Machine-learning estimates, not calculations

ZrO2, interstitial Sb in charge state +3, monoclinic by surrogate r2SCAN → kinetic barrier to long-range diffusion 2.22 eV